OsCr₂RbO₆ (space group P6₃22, #182) | ML-r2SCAN+U | m_h* 4.3 m_e
AgTmTe₂ (202̄1) surface (space group P3m1, #156) | ML-r2SCAN meta-GGA | specific surface energy 0.34 J m⁻²
AlZnAsS (space group Cc, #9) | ML-r2SCAN+rVV10 | formation energy per atom -0.77 eV per atom
vanadium monotelluride (space group P6₃/mmc, #194) | ML-HSE06 hybrid DFT | predicted bandgap energy 1.86 eV
ordered Ba₀.₅Ca₀.₅F₂ (space group P4₂nm, #102) | ML-r2SCAN meta-GGA (remark: without LO-TO splitting) | maximum zone-center phonon frequency (no LO-TO splitting) 403 cm^-1
amorphous Si₀.₇₉Zr₀.₂₁O₁.₁₀₆N₀.₅₉₆ | ML-r2SCAN+rVV10 (remark: a learned potential made the glass) | modulus of elasticity 122 GPa
Co₂KP₂ (112) surface (space group I4/mmm, #139) | ML-r2SCAN meta-GGA | specific surface energy 0.88 J m⁻²
amorphous (Y₂O₃)₀.₈₈₅(Al₂O₃)₀.₀₃₈(TiO₂)₀.₀₇₇ | ML-r2SCAN meta-GGA (remark: a learned potential made the glass) | total dielectric constant (electronic + ionic) 18.4
AlFeSi₂Bi₂O₁₀ (space group P1̄, #2) | ML-r2SCAN meta-GGA | m_h* 4.5 m_e
amorphous Ni75As25 | ML-r2SCAN meta-GGA (remark: a learned potential made the glass) | density ρ 8.49 g/cm³
CrAu₄ (space group Cmcm, #63) | ML-r2SCAN meta-GGA | plasma energy 4.94 eV
VIr/GaN(0001) interface | ML-r2SCAN with HSE06 band edges (remark: this method failed a lab check) | n-type Schottky barrier 1.20 eV
Pt₅PaSi (space group P4/mmm, #123) | ML-r2SCAN meta-GGA | plasma energy 3.36 eV
LuOF (space group Pbcm), (100) surface | ML-r2SCAN meta-GGA | ionisation energy 6.67 eV
HfAg₂Br₈ (space group P3̄m1, #164) | ML-r2SCAN meta-GGA | m_e* 1.30 m_e
cubic Ag(111)/tetragonal MgF₂(101) contact, lattice match 2 | ML-r2SCAN+rVV10 with HSE06 band edges (remark: this method failed a lab check) | n-type Schottky barrier 3.15 eV
CdP4 (space group P21/c), Cd migration by the interstitial mechanism, charge: 2, path: the easiest | ML-r2SCAN on a learned potential's paths | migration barrier 0.43 eV
In0.125Al0.625Ga0.25As0.3125Sb0.6875/In0.875Al0.125As on GaSb(110) | ML-HSE06 with spin–orbit coupling (remark: this method failed a lab check) | valence band step from In₀.₈₇₅Al₀.₁₂₅As to In₀.₁₂₅Al₀.₆₂₅Ga₀.₂₅As₀.₃₁₂₅Sb₀.₆₈₇₅ 0.29 eV
hexagonal Mg(0001)/cubic YN(100) contact | ML-r2SCAN+rVV10 with HSE06 band edges (remark: this method failed a lab check) | n-type Schottky barrier -0.24 eV
IrGaInTi₂Ba₆ (001) surface (space group Pm, #6) | ML-r2SCAN meta-GGA | work function φ 2.19 eV
P42/mmc PtS(110) on I4/mmm Ca4Sb2O(001) | ML-r2SCAN+rVV10 (remark: this method failed a lab check) | interfacial work of separation 1.25 J m⁻²
amorphous Ge₆₂Sb₁₆Se₇S₁₅ (at.%) | ML-r2SCAN+rVV10 (remark: a learned potential made the glass) | modulus of elasticity 52.4 GPa
rhombohedral KPrO₂(0001)/trigonal SnS₂(0001) stack | ML-r2SCAN+rVV10 (remark: this method failed a lab check) | interfacial work of separation 0.38 J m⁻²
amorphous Si₀.₅₁Sr₀.₂₅Mg₀.₁₆Ta₀.₀₈O₁.₂₀₆N₀.₂₈₃ | ML-r2SCAN meta-GGA (remark: a learned potential made the glass) | E_form -2.67 eV per atom
tetragonal MoSi₂(001)/cubic BN(110) stack | ML-r2SCAN+rVV10 (remark: this method failed a lab check) | interfacial work of separation 1.32 J m⁻²
Ce3AgN (space group Cmcm), neutral N vacancy, N-rich | ML-r2SCAN meta-GGA | defect formation energy 3.74 eV
cubic CdF₂(111)/cubic ZnSe(110) stack | ML-r2SCAN+rVV10 (remark: this method failed a lab check) | interfacial work of separation 0.64 J m⁻²
cubic NdCd(100)/cubic Ag₃PO₄(110) stack | ML-r2SCAN+rVV10 (remark: this method failed a lab check) | interfacial work of separation 3.99 J m⁻²
PbI₂ monolayer/PdTe₂ interface | ML-r2SCAN+rVV10 with HSE06 band edges (remark: this method failed a lab check) | n-type Schottky barrier 0.51 eV
Al6In9Bi3Sb2As20 (space group P42/mnm), In migration by the interstitial mechanism, charge: 3, path: the easiest | ML-r2SCAN+rVV10 on a learned potential's paths | migration barrier 0.67 eV
TlZr₆O (space group I4₁/a, #88) | ML-r2SCAN meta-GGA | plasma energy 2.26 eV
Ag₀.₅Na₀.₅SbO₃/BiGaO₃ interface on a (001) PbTiO₃ substrate | an ML model of a dielectric-dependent hybrid with spin–orbit coupling (remark: this method failed a lab check) | conduction band step from Na₀.₅Ag₀.₅SbO₃ to BiGaO₃ 2.14 eV